Values estimated by a neural network (not simulated directly):

| Formula | Method | Unrelaxed work of adhesion [J m-2] |
|---|---|---|
| monolayer antimonene on Ti(0001) | ML-r2SCAN+rVV10 | 2.21 |
| MoSe₂ monolayer/TiSe₂ interface | ML-r2SCAN+rVV10 | 0.28 |
| MoS₂ monolayer/V(110) interface | ML-r2SCAN+rVV10 | 2.55 |
| HfSe₂ monolayer/PtTe interface | ML-r2SCAN+rVV10 | 0.29 |
| ZrNCl monolayer/PdTe₂ interface | ML-r2SCAN+rVV10 | 0.20 |
| MoSSe monolayer (S side down)/Ru(0001) interface | ML-r2SCAN+rVV10 | 1.68 |
| PtSe₂ monolayer/AuAl₂(111) interface | ML-r2SCAN+rVV10 | 0.91 |
| WSi₂N₄ monolayer/Cu(100) interface | ML-r2SCAN+rVV10 | 0.48 |
| WSSe monolayer (Se side down)/NiSi₂(110) interface | ML-r2SCAN+rVV10 | 0.36 |
| α-In₂Se₃ monolayer (tetrahedral In down)/Ru(101̄0) interface | ML-r2SCAN+rVV10 | 4.29 |
| TiS₃ monolayer/Au(100) interface | ML-r2SCAN+rVV10 | 0.71 |
| monolayer PdS2 on graphite | ML-r2SCAN+rVV10 | 0.31 |
| PtTe₂ monolayer/NiAl(110) interface | ML-r2SCAN+rVV10 | 1.08 |
| ZrS₃ monolayer/NbS₂ interface | ML-r2SCAN+rVV10 | 0.28 |
| monolayer HfSe2 on NiSi2(111) | ML-r2SCAN+rVV10 | 0.58 |
| Bi₂Te₃ monolayer/Pd(110) interface | ML-r2SCAN+rVV10 | 2.61 |
| monolayer GaSe on Bi(01-12) | ML-r2SCAN+rVV10 | 0.28 |
| BiOBr monolayer/VSe₂ interface | ML-r2SCAN+rVV10 | 0.24 |
| monolayer BiOBr on HfN(100) | ML-r2SCAN+rVV10 | 0.97 |
| monolayer ZrS3 on Re(0001) | ML-r2SCAN+rVV10 | 3.40 |
| SnSe monolayer/AuAl₂(111) interface | ML-r2SCAN+rVV10 | 1.16 |
| GeS monolayer/Ru(0001) interface | ML-r2SCAN+rVV10 | 2.50 |
| monolayer Bi2Te3 on As(01-12) | ML-r2SCAN+rVV10 | 0.33 |
| BiOCl monolayer/ZrTe₂ interface | ML-r2SCAN+rVV10 | 0.21 |
| monolayer GaSe on Ru(11-20) | ML-r2SCAN+rVV10 | 1.56 |
| BiOCl monolayer/Pd(111) interface | ML-r2SCAN+rVV10 | 0.61 |
| Bi₂Te₃ monolayer/Ta₂Se interface | ML-r2SCAN+rVV10 | 0.30 |
| monolayer phosphorene on Ti(0001) | ML-r2SCAN+rVV10 | 5.78 |
| WSSe monolayer (S side down)/CoSi₂(110) interface | ML-r2SCAN+rVV10 | 0.57 |
| monolayer PtS2 on ZrSiTe | ML-r2SCAN+rVV10 | 0.27 |